# Predictions of a model fitted to DFT for real and hypothetical materials (not first-principles results)

(0001)-oriented NaBe4P3 surface [R-3m] by ML-r2SCAN+rVV10 => γ_surf 0.78 J m-2
(20-1)-oriented Pd2AgSb2 surface [C2/m] by ML-r2SCAN => γ_surf 0.62 J m-2
(110)-oriented Cr5Fe8Ga3 surface [Pm-3m] by ML-r2SCAN+rVV10 => γ_surf 2.30 J m-2
In23MoP8Te24 [Cm], (010) surface by ML-r2SCAN+rVV10 => γ_surf 0.48 J m-2
(100)-oriented Na2PdS2 surface [Immm] by ML-r2SCAN+rVV10 => γ_surf 0.61 J m-2
(10-11)-oriented CrSc2O6 surface [P-31m] by ML-PBEsol => γ_surf 0.61 J m-2
(110)-oriented NiAs2O6 surface [C2/c] by ML-r2SCAN+U+rVV10 => γ_surf 0.74 J m-2
(113)-oriented Mn2Co2Cu2SnGe surface [P-4m2] by ML-r2SCAN => γ_surf 1.49 J m-2
(20-23)-oriented Ti4CuInC2 surface [P-6m2] by ML-r2SCAN => γ_surf 1.95 J m-2
(001)-oriented NaSrBiO4 surface [Pnma] by ML-r2SCAN => γ_surf 0.75 J m-2
(0001)-oriented Sn2HfGa surface [P63/mmc] by ML-PBEsol => γ_surf 0.65 J m-2
(11-20)-oriented Ti3Cu4Zn2 surface [P-3m1] by ML-r2SCAN => γ_surf 1.86 J m-2
(121)-oriented CaUO3 surface [Pnma] by ML-PBEsol => γ_surf 1.04 J m-2
(001)-oriented ordered Rb2Te0.8Se0.2 surface [I4/m] by ML-r2SCAN+rVV10 => γ_surf 0.27 J m-2
(10-14)-oriented MgPd3In3 surface [R-3m] by ML-PBEsol => γ_surf 1.06 J m-2
(11-22)-oriented CaCdPb surface [P-62m] by ML-r2SCAN => γ_surf 0.63 J m-2
(110)-oriented MgIn3Te2 surface [I4/mmm] by ML-r2SCAN+rVV10 => γ_surf 0.37 J m-2
ZrZn4 [I4/m], (121) surface by ML-r2SCAN => γ_surf 1.32 J m-2
Pt16Sn16S15 [P1], (10-1) surface by ML-r2SCAN => γ_surf 0.90 J m-2
(11-22)-oriented Ca4Eu2V9P3 surface [P-62c] by ML-r2SCAN => γ_surf 1.05 J m-2
(10-10)-oriented Zr5Y3B surface [P63/mcm] by ML-r2SCAN => γ_surf 1.30 J m-2
(110)-oriented Co(SeCN)2 surface [C2/m] by ML-r2SCAN => γ_surf 0.09 J m-2
Y2Ga2Al [Immm], (010) surface by ML-r2SCAN+rVV10 => γ_surf 1.42 J m-2
(100)-oriented Sn2RuMg2 surface [P21] by ML-r2SCAN+rVV10 => γ_surf 0.95 J m-2